These calculated values have been blurred a little, so none is exact

With approximate HSE06, we obtain for N substituting for S as a nearest neighbour of substitutional Ta on the W site in 2H-WS2 a binding energy of the -1 complex of 0.06 eV.

Calculations on a nearest-neighbor pair of Zr on the Si site and a C atom occupying an O site in α-quartz SiO2 (P3221) with approximate HSE06 (remark: C_O–Zr_Si(+4) has rearranged away from the named sites; C_O–Zr_Si(+4) may not be converged; the host may rearrange around C_O–Zr_Si(+4); a lower state of C_O–Zr_Si(+4) may be missing) yield a binding energy at E_F = the valence band's top of 2.48 eV.

Calculations on the F_N-V_Ga complex in wurtzite GaN with approximate HSE06 yield a transition level above valence band (0/-1) of 1.83 eV.

Calculations on substitutional Sc on the Si sublattice beside Ga at a Si site in 4H-SiC with approximate HSE06 yield a pair binding energy at total charge -1 of 0.81 eV.